This document contains no calculations or measurements, only machine-learned estimates of what each named method would give. Some random noise has been added.

The table lists the ML-predicted HSE06 binding energy of the complex (positive = bound) for neutral defects for Ga_{Ti}–Mo_{i} in rutile titanium dioxide (P42/mnm) as 3.2 eV.
The ML-predicted HSE06 prediction for the binding energy (positive if they attract) (between neutral defects) of Au_i-H_i in C-type yttria is about 3.1 eV.
Note that the ML-predicted HSE06 E_b for neutral pair from neutral constituents (isolated defects minus complex) for the complex formed by an As atom occupying a Se lattice site and interstitial Ta in 2H-tungsten(IV) selenide is 2.1 eV.
If you need the association energy (neutral defects, isolated defects minus complex) for Fe incorporated on the Al sublattice adjacent to Fe at an interstitial site (Fe(Al)–Fe(i)) in AlAs (aluminium arsenide), ML-predicted HSE06 gives about 1.08 eV.
Note on an extra Na atom on the monolayer next to substitutional Sr on the W site in 1L-WS<sub>2</sub> (remark: all defects neutral): pair binding energy with ML-predicted HSE06 is 2.2 eV.
The value we adopt for the ML-predicted HSE06 complex binding energy for neutral pair from neutral constituents (positive if bound) of Zn-site Ca next to Ga-site Cr (Ca_Zn–Cr_Ga) in IGZO (InGaZnO₄) (P2/m, alloy in an ordered configuration) is 0.56 eV.
Property: E_bind (> 0 is attractive) for neutral pair from neutral constituents; system: a Ru–Ta defect pair (RuW–TaW) in 2H-tungsten disulfide; ML-predicted HSE06 value: about 0.3 eV.
Density functional theory with ML-predicted HSE06 puts the binding energy (positive if they attract) (between neutral defects) for the P–Na complex ($\mathrm{P_{B}}$–$\mathrm{Na_{i}}$) in cubic boron arsenide at about 0.5 eV.
[ML-predicted HSE06] The binding energy (positive if they attract) (between neutral defects) for the (Y_Cu + P_O) complex in cuprite dicopper oxide is 1.2 eV.
